Si0.15625Ge0.8125Sn0.03125/AlSb0.125P0.875, (001) orientation, at the in-plane lattice constant of Ge | ML-HSE06 + spin-orbit coupling | predicted bandgap of AlP0.875Sb0.125 1.46 eV
In0.25Al0.4375Ga0.3125N/In0.0625Al0.1875Ga0.75N, (0001) orientation, at the in-plane lattice constant of AlN | ML-HSE06 + spin-orbit coupling | predicted bandgap of In0.0625Al0.1875Ga0.75N 3.24 eV
Al0.125Ga0.875As0.5Sb0.5/In0.75Al0.25As0.25P0.75, (001) orientation, at the in-plane lattice constant of InP | ML-HSE06 + spin-orbit coupling | predicted bandgap of In0.75Al0.25As0.25P0.75 1.57 eV
GaSb0.6875As0.3125/AlAs, (001) orientation, at the in-plane lattice constant of InAs0.5P0.5 | ML-HSE06 + spin-orbit coupling | predicted bandgap of AlAs 1.47 eV
Ga0.25Al0.75Sb/In0.8125Al0.0625Ga0.125P, (001) orientation, at the in-plane lattice constant of GaSb | ML-HSE06 + spin-orbit coupling | predicted bandgap of In0.8125Al0.0625Ga0.125P 0.81 eV
GaSb/In0.625Al0.375As0.5625P0.4375, (001) orientation, at the in-plane lattice constant of GaP0.3125Sb0.6875 | ML-HSE06 + spin-orbit coupling | predicted bandgap of In0.625Al0.375As0.5625P0.4375 1.49 eV
Ge0.125Si0.875/Ge0.53125Si0.46875, (110) orientation, at the in-plane lattice constant of InP | ML-HSE06 + spin-orbit coupling | predicted bandgap of Si0.46875Ge0.53125 0.411 eV
AlSb/Mg0.6875Hg0.3125Se, (001) orientation, at the in-plane lattice constant of Hg0.3125Mg0.6875Se | ML-HSE06 + spin-orbit coupling | predicted bandgap of Hg0.3125Mg0.6875Se 1.89 eV
Si0.15625Ge0.84375/Si0.90625Sn0.09375 on Si0.75Ge0.25(110) | ML-HSE06 + spin-orbit coupling | predicted bandgap of Si0.90625Sn0.09375 0.75 eV
MgTe0.3125Se0.6875/GaSb0.375As0.625, (001) orientation, at the in-plane lattice constant of GaSb | ML-HSE06 + spin-orbit coupling | predicted bandgap of GaAs0.625Sb0.375 0.307 eV
AlP0.0625As0.9375/InAs, (110) orientation, at the in-plane lattice constant of InAs | ML-HSE06 + spin-orbit coupling | predicted bandgap of InAs 0.297 eV
Ga0.875Al0.125As/ZnSe0.5625S0.4375, (110) orientation, at the in-plane lattice constant of Si0.9375Sn0.0625 | ML-HSE06 + spin-orbit coupling | predicted bandgap of ZnS0.4375Se0.5625 2.51 eV